Estimates from a network trained on simulations for known or invented materials (not calculations).

Calculations on Li₂PaNbH₆F₆ in R3̄ with ML-r2SCAN shifted to the HSE06 gap yield a limiting efficiency of a 0.5-micrometre-thick solar cell based on the direct absorption spectrum of 1 %. Calculations on titanium pyrophosphate in Pnnm with ML-r2SCAN shifted to the HSE06 gap yield a limiting efficiency of a 0.5-micrometre-thick solar cell based on the direct absorption spectrum of 0 %. With ML-r2SCAN+rVV10 shifted to the HSE06 gap, we obtain for Cs2GeSe4 in Pnma a limiting efficiency of a 0.5-micrometre-thick solar cell based on the direct absorption spectrum of 16 %. With ML-r2SCAN shifted to the HSE06 gap, we obtain for Sr₂ScGaSeO₁₀ in I4̄ a limiting efficiency of a 0.5-micrometre-thick solar cell based on the direct absorption spectrum of 0 %. With ML-r2SCAN+rVV10 shifted to the HSE06 gap, we obtain for S₈H₂O₄N₄ in P2₁/c a limiting efficiency of a 0.5-micrometre-thick solar cell based on the direct absorption spectrum of 4 %. Calculations on RbBaAsS₄ in Pnma with ML-r2SCAN+rVV10 shifted to the HSE06 gap yield a limiting efficiency of a 0.5-micrometre-thick solar cell based on the direct absorption spectrum of 4 %. Calculations on AcPO4 in Pnma with ML-r2SCAN shifted to the HSE06 gap yield a limiting efficiency of a 0.5-micrometre-thick solar cell based on the direct absorption spectrum of 0 %. With ML-r2SCAN+rVV10 shifted to the HSE06 gap, we obtain for C₁₀H₁₂O₂Mo₄W in P1̄ a limiting efficiency of a 0.5-micrometre-thick solar cell based on the direct absorption spectrum of 19 %. With ML-r2SCAN+rVV10 shifted to the HSE06 gap, we obtain for RbCd₄P₃ in P4/mmm a limiting efficiency of a 0.5-micrometre-thick solar cell based on the direct absorption spectrum of 27 %. Calculations on Cs₃Li₃As₂ in R3̄m with ML-r2SCAN+rVV10 shifted to the HSE06 gap yield a limiting efficiency of a 0.5-micrometre-thick solar cell based on the direct absorption spectrum of 20 %. With ML-r2SCAN+rVV10 shifted to the HSE06 gap, we obtain for C17H14Cl2O4 in P-1 a limiting efficiency of a 0.5-micrometre-thick solar cell based on the direct absorption spectrum of 0 %. Calculations on C14H26CoO6 in P-1 with ML-r2SCAN+rVV10 shifted to the HSE06 gap yield a limiting efficiency of a 0.5-micrometre-thick solar cell based on the direct absorption spectrum of 0 %.